These calculated values have been blurred a little, so none is exact

[approximate HSE06] 4H-carborundum, scandium replacing silicon adjacent to beryllium replacing silicon (ScSi–BeSi) (remark: Be_Si–Sc_Si can rearrange into a lower defect): trap level Et − Ev (1-/2-) = 1 eV
[approximate HSE06] monoclinic gallia, gallium vacancy adjacent to fluorine replacing oxygen (VGa–FO): trap level Et − Ev (0/1-) = 1.66 eV
[approximate HSE06] wurtzite aluminium nitride, yttrium replacing aluminum adjacent to beryllium replacing aluminum (YAl–BeAl) (remark: the host may rearrange around Be_Al–Y_Al(+1)): trap level Et − Ev (1+/0) = 0.64 eV
[approximate HSE06] baddeleyite-type hafnium dioxide, oxygen vacancy adjacent to lanthanum replacing hafnium (VO–LaHf) (remark: at or just beyond a band edge in HSE06): trap level Et − Ev (2-/3-) = 5.51 eV
[approximate HSE06] CaF2 (Fm-3m), vacancy of F next to a vacancy of F: trap level Et − Ev (2+/1+) = 6.2 eV
[approximate HSE06] cubic gallium(III) antimonide, antimony vacancy adjacent to zinc replacing gallium (VSb–ZnGa): trap level Et − Ev (2+/0) = 0.55 eV
[approximate HSE06] Si2N2O (disilicon dinitride oxide) (Cmc21), interstitial hydrogen adjacent to aluminum replacing silicon (H_i–Al_Si): trap level Et − Ev (0/2-) = 4.61 eV
[approximate HSE06] diamond cubic elemental silicon (Fd-3m), substitutional arsenic atom adjacent to a substitutional arsenic atom (AsSi–AsSi): trap level Et − Ev (2+/1+) = 0.55 eV